| formula | symmetry | case | functional | remark | result |
|---|---|---|---|---|---|
| SmAgUO5 | C2 | - | ML-DFT (r2SCAN) | 4f levels left out | estimated E$_g$ 1.48 eV |
| BaMo$_2$O$_{11}$Se$_2$ | Cmc2$_1$, #36 | temp. 300 K | ML-DFT (r2SCAN) | - | isotopically pure lattice thermal conductivity 0.96 W/(m·K) |
| KSnF6 | P-1 | - | ML-DFT (r2SCAN) | - | valence-band hole effective mass 16.4 m_0 |
| tetragonal Nb$_3$Si (110)/cubic CdSe (110) Schottky contact | - | - | ML-r2SCAN+rVV10 with HSE06 band edges | this method failed a lab check | n-type barrier height -0.18 eV |
| V$_2$TePd$_{10}$Au$_7$(001) slab | I4$_1$/amd, #141 | - | an ML model of the study of adsorption in HSE06+D4 (starting from r2SCAN's structures) | - | energy of adsorption of hydrogen from D4-corrected HSE06 -0.21 eV |
| Sr3Ni4P4 | Immm | - | ML-DFT (r2SCAN) | - | estimated E$_g$ 0.00 eV |
| Ba$_{0.5}$Ca$_{0.5}$TiO$_3$/KTaO$_3$, (001) orientation, at the in-plane lattice constant of SrHf$_{0.5}$Ti$_{0.5}$O$_3$ | - | - | an ML model of a dielectric-dependent hybrid + SOC | this method failed a lab check | valence band step from the second layer to the first layer 0.28 eV |
| NaPtNpSe3 | Cmcm | - | ML-r2SCAN+rVV10 | - | enthalpy of formation -1.17 eV atom⁻¹ |
| VP/GaSb (001) | - | - | ML-r2SCAN with HSE06 band edges | this method failed a lab check | n-type barrier height 0.47 eV |
| LaSrSbSe$_4$ | Pnma, #62 | Mg$_\text{La}$ | an ML model of the study of a defect (r2SCAN+rVV10, against HSE06's band edges) | further charges may be stable | defect formation enthalpy at mid-gap E$_F$ under the growth conditions most favourable to the defect 0.65 eV |
| Rb2MgGeTe4 | C2 | - | ML-r2SCAN+rVV10 | - | CBM effective mass 0.58 m_0 |
| Y3Sc3Zn3Ni13Pt2 | P-3m1 | - | ML-DFT (r2SCAN) | - | enthalpy of formation -0.50 eV atom⁻¹ |
| TiO$_2$ (100) [P4$_2$/mnm] on monoclinic Cu$_2$SiSe$_3$ (010) | - | - | ML-r2SCAN+rVV10 | this method failed a lab check | interfacial work of separation 0.71 J/m² |
| SrBiO2Cl | Cmcm | - | ML-DFT (r2SCAN) | - | CBM effective mass 0.79 m_0 |
| KMnF$_3$·2H$_2$O(120) slab | P-1, #2 | from the bulk band edges | ML-hybrid DFT (HSE06) | - | IP 5.78 eV |
| P63/mmc MnAs(10-10) on P63/mmc MoTe2(0001) | - | - | ML-r2SCAN+rVV10 with HSE06 band edges | this method failed a lab check | n-type barrier height 0.60 eV |